Estimated by a model fitted to DFT

[estimated HSE06] diamond cubic Si in Fd-3m, interstitial Ni next to interstitial Si (remark: shallow levels aren't counted): (2+/0) level relative to the valence band maximum = 0.49 eV
[estimated HSE06] zincblende Si0.5Ge0.5 in F-43m, No. 216, Co–O defect pair (Co_Si–O_i), ordered alloy phase (remark: shallow levels aren't counted): (0/1-) level relative to the valence band maximum = 0.46 eV
[ML-estimated HSE06] polar orthorhombic HfO2 in Pca21, No. 29, C–Se defect pair (C_O–Se_O) (remark: shallow levels aren't counted): (8+/6+) level relative to the valence band maximum = 0.62 eV
[ML-estimated HSE06] wurtzite GaN, C–Cu defect pair (C_N–Cu_Ga) (remark: shallow levels aren't counted): (1-/2-) level relative to the valence band maximum = 1.77 eV
[ML-HSE06] ordered Hf0.5Zr0.5O2 in Pc, No. 7, Fe–Si defect pair (Fe_Hf–Si_Zr), ordered alloy phase (remark: shallow levels aren't counted): (1+/0) level relative to the valence band maximum = 0.95 eV
[surrogate HSE06] β-Ga2O3, Al–Cd defect pair (Al_Ga–Cd_Ga) (remark: shallow levels aren't counted): (1+/0) level relative to the valence band maximum = 0.58 eV
[ML-predicted HSE06] rutile GeO2 in P42/mnm, No. 136, Lu–Te defect pair (Lu_Ge–Te_O) (remark: shallow levels aren't counted): (5+/3+) level relative to the valence band maximum = 0.6 eV
[estimated HSE06] 3C-SiC, Se–Cl defect pair (Se_C–Cl_i) (remark: shallow levels aren't counted): (3+/1+) level relative to the valence band maximum = 0.99 eV
[ML-predicted HSE06] β-Si3N4 in P63/m, No. 176, Re–vacancy defect pair (Re_Si–v_Si) (remark: shallow levels aren't counted): (1+/0) level relative to the valence band maximum = 0.59 eV
[estimated HSE06] alpha-quartz SiO2 in P3221, No. 154, P–Cu defect pair (P_Si–Cu_i) (remark: shallow levels aren't counted): (2+/0) level relative to the valence band maximum = 3.85 eV
[ML-estimated HSE06] bixbyite In2O3 in Ia-3, No. 206, Al–Ni defect pair (Al_In–Ni_i) (remark: shallow levels aren't counted): (1+/0) level relative to the valence band maximum = 2.49 eV
[ML-predicted HSE06] cubic diamond (C), Be–O defect pair (Be_C–O_i) (remark: shallow levels aren't counted): (1+/0) level relative to the valence band maximum = 0.79 eV